amorphous Al28Ti27Hf24Mg21 oxide | ML-r²SCAN+rVV10 (remark: a learned potential made the glass) | E: 136 GPa
DyScV in P6̄2m, no. 189 | ML-r2SCAN meta-GGA | ρ(300 K): 168 micro-ohm cm
Y₀.₉Si₀.₁O₁.₅₅/AlGaAs₂ insulator-semiconductor interface | ML-r²SCAN with hybrid band edges (remark: a learned potential made the glass; this method failed a lab check) | conduction band discontinuity (Y₀.₉Si₀.₁O₁.₅₅ relative to AlGaAs₂): 1.31 eV
TlTa₇O₁₉ in P6̄c2, no. 188 | ML-HSE06 hybrid DFT | predicted bandgap: 2.85 eV
melt-quenched amorphous 80.8TiO₂–10.1GeO₂–8.1HfO₂–1Ga₂O₃ (mol%) | ML-r²SCAN+rVV10 (remark: a learned potential made the glass) | dens.: 4.49 g/cc
tetragonal NaMgAs (001)/SiO₂ (001) (P4₁2₁2) interface | ML-r²SCAN+rVV10 (remark: this method failed a lab check) | ideal work of separation: 1.39 J m⁻²
amorphous As37Ge14Si10Te39 | ML-r²SCAN+D3 (remark: a learned potential made the glass) | ΔE_form: 0.08 eV atom⁻¹
body-centered tetragonal In (110)/cubic CoSi₂ (111) interface | ML-r²SCAN+rVV10 (remark: this method failed a lab check) | ideal work of separation: 1.71 J m⁻²
(113)-oriented AcBiOS₂ surface in P4/nmm, no. 129, from the bulk band edges | ML-r2SCAN meta-GGA | ionization potential (IP): 4.91 eV
Ba16Te7SO40 in P-1 | ML-GW (G0W0@r²SCAN) | predicted bandgap: 4.94 eV
(210)-oriented ZrWGe surface in Pnma, no. 62 | ML-r2SCAN meta-GGA | E_ads(H) from r2SCAN: -1.14 eV
MgAg/β-Ga₂O₃ (100) metal-semiconductor junction | ML-r²SCAN with HSE06 band edges (remark: this method failed a lab check) | E_c − E_F at the interface: 0.09 eV
Na2ZnAlF7 in Imma, (121) surface, from the bulk band edges | ML-HSE06 hybrid DFT | ionization potential (IP): 9.36 eV
Pd10N3Sb3 in P-62m | ML-r2SCAN meta-GGA | predicted bandgap: 0.00 eV
crystalline Zr₃NbC₄/HfO₂ gate stack, with 4.5 O/nm² at the interface | ML-r2SCAN meta-GGA (remark: a learned potential made the glass; this method failed a lab check) | Φ_m,eff: 3.56 eV
Co₉Nb₇O₂₄ in P1̄, no. 2 | ML-r2SCAN meta-GGA | compression modulus: 163 GPa
melt-quenched amorphous 29.9Nb₂O₅–37.7TiO₂–24.7SrO–7.8ZrO₂ (mol%) | ML-r²SCAN+rVV10 (remark: a learned potential made the glass) | per-atom formation energy: -3.15 eV atom⁻¹
Al₃GaP₄ in P2₁/m, no. 11, calcium-on-gallium substitution | ML-HSE06 hybrid DFT (remark: further charges may be stable) | trap level E_t − E_v (0/-): 0.23 eV
rhombohedral Al₂O₃ (0001)/cubic Bi₄Si₃O₁₂ (110) interface | ML-r²SCAN+rVV10 (remark: this method failed a lab check) | ideal work of separation: 1.36 J m⁻²
InSn2Bi in Pmmn, (101) surface | ML-RPBE | work function φ: 3.94 eV
BaPdCuZn in F-43m | ML-r2SCAN meta-GGA | ħω_p: 4.98 eV
HfVRh in Imma | ML-r2SCAN meta-GGA | ΔE_f: -0.58 eV atom⁻¹
BaBrF in P4/nmm, no. 129, at 300 K | ML-r²SCAN+rVV10 | isotope-pure lattice thermal conductivity (LTC): 2.70 W m⁻¹ K⁻¹
R3m InSe(0001) on R-3m KNdTe2(10-14) | ML-r²SCAN+rVV10 with HSE06 band edges (remark: 4f levels left out) | valence band discontinuity ΔE_v (positive if higher in InSe): -0.92 eV